These calculated values have been blurred a little, so none is exact.

Turning to Pt alloyed with Se (T = 750 K), the approximate r2SCAN meta-GGA most negative segregation energy amounts to about -1.5 eV.
For the Sn–C complex (SnSi–CO) in quartz (SiO₂) (P3₂21) (remark: C_O–Sn_Si(+2) may not be converged; the host may rearrange around C_O–Sn_Si(+2)), approximate r2SCAN meta-GGA gives the transition level (2+/0) above E_v as about 2.21 eV.
For the monoclinic Lu₂WO₆(100)/cubic BeSe(110) interface, approximate r²SCAN+rVV10 with HSE06 band edges gives the VBO (film − the substrate) as about -3.41 eV.
Within the approximate HSE06 hybrid DFT approximation, the triple acceptor level (2−/3−) below E_c for the vacancy–F complex (VSi–FO) in sinoite (Si₂N₂O) (remark: F_O–v_Si(-3) may not be converged) takes the value about 3.26 eV.
Checked the approximate r2SCAN meta-GGA most negative segregation energy for Rh alloyed with Au (T = 600 K) and got -0.53 eV.
For O on C's site next to O on C's site in 4H-SiC (P63mc), approximate HSE06 hybrid DFT gives the pair binding energy (positive means attraction) for O_{C}• + O_{C}• ⇌ (O_{C}-O_{C})•• as about 1.5 eV.
For the As-for-Si substitution in layer 1 of wide a-Ti₀.₅₀Si₀.₅₀/Si interface sample 5 (site 7, NN: 1 Ti + 3 Si), the change in electron Schottky barrier height expected from approximate HSE06 + SOC is -0.21 eV.
The table lists the approximate r²SCAN+rVV10 with HSE06 band edges VBO (film − the substrate) for Pnnm FeP2(101) on Pmc21 InGaN2(100) [wurtzite (11-20)] as about 1.0 eV.
We report the approximate HSE06 hybrid DFT partition energy ΔE (in Ge − in Si₀.₂₅Ge₀.₇₅) for arsenic replacing germanium or silicon at the interface between the Ge layer and the Si₀.₂₅Ge₀.₇₅(001) substrate (areal density 1.59 × 10¹⁴ cm⁻²) (remark: the alloy is an ordered stand-in) as 0.01 eV.
We report the approximate r²SCAN (VASP, unrelaxed, k points: 4) segregation energy with respect to a bulk site for As_Si at the a-Ti₀.₃₃(Si,Ge)0.67/Si₀.₅Ge₀.₅ contact (sample 2, plane 1, site 1, neighbours: 2 Ge, 2 Si) as about -0.96 eV.
